These calculated values have been blurred a little, so none is exact.

The entry for C on O's site next to F on O's site in α-Al2O3 (R-3c) (remark: C_O–F_O(+5) may not be converged; the host may rearrange around C_O–F_O(+5)) records the approximate DFT-HSE06 metastable transition level below conduction band (+6/+5) as about 8.0 eV.
The entry for sulfur substituted for arsenic at the interface of Al0.25Ga0.75As grown on GaAs(001) (1.56×10¹⁴ atoms/cm²) records the approximate DFT-r2SCAN segregation energy (from the interior of Al0.25Ga0.75As) as about 0.0 eV.
As for selenium substituted for arsenic at the interface of AlAs grown on GaAs(001) (1.56×10¹⁴ atoms/cm²), the partition energy (inside AlAs less inside GaAs) with approximate DFT-HSE06 comes out at -0.1 eV.
System: a pair made of a C-for-O substitution and a Ta-for-Hf substitution (C_{O}–Ta_{Hf}) in monoclinic hafnia; functional: approximate DFT-HSE06; metastable transition level below conduction band (+2/+1): 3.16 eV.
In the approximate DFT-r2SCAN description of Si0.75Ge0.25 on (110) Si with Zn substitution for either Ge or Si at the interface (1.19×10¹⁴ atoms/cm²) (remark: the alloy is an ordered stand-in), the energy relative to the main interface site (in place of Si, in the fifth atomic layer of Si) is 0.19 eV.
This section concerns B migration by the vacancy mechanism in SiC (P63mc, 4H, on Si's site, paired with a vacancy of Si, charge -2, unpaired electrons: 3), whose migration barrier (within the (0 0 1) plane) in approximate DFT-HSE06 is 3.36 eV.
For substitutional Ga on Ge or Si sites at the Si0.5Ge0.5/Ge(001) interface (0.78×10¹⁴ atoms/cm²) (remark: the alloy is an ordered stand-in), approximate DFT-r2SCAN gives the segregation energy (from the interior of Si0.5Ge0.5) as -0.09 eV.
Estimated electron barrier for monoclinic TiO (001) on tetragonal SnO2 (100) (remark: this method failed a lab check: a barrier's change between two metals on one substrate) (approximate r2SCAN+rVV10 with HSE06 band edges): about -0.46 eV.
